Surrogate-model predictions

Q: What does estimated r²SCAN+rVV10 give for tetragonal WSi₂(001) on a tetragonal LuVO₄(110) substrate (remark: this method failed a lab check: work of separation)?
A: The work of separation is 1.54 J/m².

Q: What does estimated r²SCAN+rVV10 give for tetragonal In(110) on a cubic LaCd(110) substrate?
A: The work of separation is 1.73 J/m².

Q: What does estimated r²SCAN+rVV10 give for TiO₂(100) [P4₂/mnm] on a hexagonal NaO(101̄0) substrate?
A: The work of separation is 1.23 J/m².

Q: What does estimated r²SCAN+rVV10 give for P21/m MoTe2(001) on Im-3m Fe(110)?
A: The work of separation is 1.63 J/m².